compound & space group & system & method & remark & result \\
\hline
non-crystalline S0.64Ge0.15As0.11Se0.1 & - & - & ML-HSE06 & a learned potential made the glass & estimated band gap (tail states excluded) 2.97 eV \\
Fe2AsP3 & Pm & (001) surface, from the bulk band edges & ML-r²SCAN & - & valence band maximum below the vacuum level 5.24 eV \\
Pt2PdMn & No. 123 & - & ML-r²SCAN & - & E_f -0.48 eV atom⁻¹ \\
PuNa2KO5 & No. 71 & - & ML-r²SCAN & - & shear elastic modulus 29.6 GPa \\